In place of calculations or measurements, all entries below give a machine-learned model's estimate of what the named method would yield. Some random noise has been added.

Within estimated r2SCAN, the relaxed work of separation (cost per unit area of detaching the film, with the impurity on the more favourable face) for Ir(111)/MoB2(10-14) (rhombohedral MoB2 structure) with 2.9 atoms/nm² of N between film and substrate (remark: not checked against measurements) comes to 2.75 J/m².
The value we adopt for the estimated r2SCAN work of adhesion (energy per area to part the interface into relaxed surfaces, leaving the impurity where the energy is lower) of NiAl(110) in contact with Mo2C(111) (ζ-Fe2N structure) across an interface containing a sheet density of 3.1e14 O atoms per cm² (remark: not checked against measurements) is 1.7 J/m².
For a film of K(110) on Ti-ended 211 MAX-type Ti2AlN(0001) with Si at an areal density of 11.3 nm^-2 at the interface (remark: not checked against measurements), estimated r2SCAN gives the separation energy per unit area (after relaxation, impurity kept on the side that minimizes the energy) as 1.18 J/m2.
The estimated r2SCAN+rVV10 result for the relaxed adhesion energy (work per area to split the interface, minimized over which surface keeps the impurity) of the Pd(001)-on-rutile-type SnO2(101) interface carrying 1/4 ML of H (remark: this method failed a lab check: a work of adhesion's change between two substrates) is 1.67 J/m².
The estimated r2SCAN+rVV10 data give the relaxed separation energy per unit area for the interface between Pt(111) and corundum-type Al2O3(0001) containing B impurities at 1.0e15 cm⁻² (remark: this method failed a lab check: a work of adhesion's change between two substrates) as 1.6 J/m2.
The estimated r2SCAN value of the relaxed work of separation (impurity left on the energetically preferred surface) for a film of Co(0001) on Pt-ended delafossite-type PtCoO2(0001) with 6.3 atoms/nm² of O at the interface (remark: not checked against measurements) is 2.7 J/m².
Next is the Cr(110)/C-ended WC(0001) (tungsten carbide structure) stack with 3.4e14 atoms/cm² of Ti between the layers (remark: this method has passed no lab check, and failed one on pairs that react), where estimated r2SCAN+rVV10 puts the relaxed separation work (lower of the values for leaving the impurity on the film or on the substrate) at 4.64 J/m2.
The estimated r2SCAN+rVV10 data give the separation energy per unit area (after relaxation, impurity kept on the side that minimizes the energy) for Co(0001)/Ti-ended Ti5Si3(0001) (Mn5Si3 structure) with S at 0.44 monolayer coverage between film and substrate (remark: this method has passed no lab check, and failed one on pairs that react) as about 2.14 J/m².
In the case of Ag(001) in contact with In2O3(0001) (corundum structure) across an interface containing Cl at 11.5 atoms per nm² (remark: this method failed a lab check: a work of adhesion's change between two substrates), the relaxed film-substrate work of separation from estimated r2SCAN+rVV10 is about 0.5 J/m².
Turning to a film of Al(001) on ReB2(10-10) (rhenium diboride structure) with O impurities at 9.3e14 cm⁻² at the interface (remark: not checked against measurements), the estimated r2SCAN relaxed separation work (lower of the values for leaving the impurity on the film or on the substrate) amounts to 2.0 J/m2.
The table lists the estimated r2SCAN+rVV10 relaxed separation work (lower of the values for leaving the impurity on the film or on the substrate) for Rh(001) in contact with ZnGa2O4(001) (spinel structure) across an interface containing 2.9 atoms/nm² of F (remark: this method failed a lab check: a work of adhesion's change between two substrates) as 1.04 J/m2.
